Machine-learning estimates, not calculations

ML-predicted r2SCAN+rVV10 predicts that nickel(001) deposited on lanthanum oxide (0001) (remark: this method failed a lab check: a work of adhesion's change between two substrates) has a work of separation (WoS) of 1.57 J/m².
ML-predicted r2SCAN+rVV10 predicts that P-3m1 AgScSe2(10-10) on Fm-3m BaF2(111) has a work of interfacial separation of 0.83 J/m².
ML-predicted r2SCAN+rVV10 gives the orthorhombic Cu3Sn(001)/orthorhombic BaCu2Se2(100) interface (remark: this method failed a lab check: work of separation) a work of interfacial separation of 1.49 J/m².
ML-predicted r2SCAN+rVV10 gives the CsCl-type TmTl(111)/rhombohedral Ba2PCl(0001) interface (remark: this method failed a lab check: work of separation) a work of interfacial separation of 0.93 J/m².
ML-predicted r2SCAN+rVV10 gives the D022 NbGa3(001)/cubic barium stannate (100) interface (remark: this method failed a lab check: work of separation) a work of interfacial separation of 1.89 J/m².
ML-predicted r2SCAN+rVV10 gives the rhombohedral PtTe(0001)/fcc nickel(100) interface a work of interfacial separation of 2.25 J/m².
ML-predicted r2SCAN+rVV10 gives the fcc gold(110)/rhombohedral KYS2(0001) interface (remark: this method failed a lab check: work of separation) a work of interfacial separation of 0.43 J/m².
ML-predicted r2SCAN+rVV10 predicts that the hexagonal aluminum diboride (10-12)/cubic lithium bromide (100) interface (remark: this method failed a lab check: work of separation) has a work of interfacial separation of 0.35 J/m².
ML-predicted r2SCAN+rVV10 predicts that the L12 trinickel silicide (100)/orthorhombic lead bromide (100) interface (remark: this method failed a lab check: work of separation) has a work of interfacial separation of 1.14 J/m².
ML-predicted r2SCAN+rVV10 gives the cubic TiW(111) [bcc (111)]/orthorhombic Ru5Si3(110) interface a work of interfacial separation of 5.29 J/m².
ML-predicted r2SCAN+rVV10 predicts that the hexagonal Ti3Se4(10-10)/cubic argon(111) interface (remark: this method failed a lab check: work of separation) has a work of interfacial separation of 0.17 J/m².
ML-predicted r2SCAN+rVV10 predicts that P6/mmm LaGa2(10-12) on R32 Ni3Se2(10-11) has a work of interfacial separation of 2.45 J/m².
ML-predicted r2SCAN+rVV10 gives P-62m Pd2Si(11-21) on Fm-3m Rh(111) a work of interfacial separation of 4.16 J/m².
ML-predicted r2SCAN+rVV10 predicts that P-3m1 TiSe2(0001) on P6422 TaSi2(10-11) has a work of interfacial separation of 0.9 J/m².
ML-predicted r2SCAN+rVV10 predicts that the tetragonal V3B2(100)/perovskite NdRhO3(011) interface (remark: this method failed a lab check: work of separation) has a work of interfacial separation of 4.91 J/m².
ML-predicted r2SCAN+rVV10 gives Pm-3m CuAu3(100) on I4/mcm TiSb2(110) a work of interfacial separation of 2.46 J/m².